{"compound": "a-HfO2 with a largely disordered AgRe overlayer", "method": "ML-DFT (r2SCAN)", "remark": "a learned potential made the glass; this method failed a lab check", "effective work function [eV]": 4.05}
{"compound": "a-HfO2 with a crystalline TaTiN2 overlayer, with 7 O/nm² at the interface", "method": "ML-DFT (r2SCAN)", "remark": "a learned potential made the glass; this method failed a lab check", "effective work function [eV]": 5.18}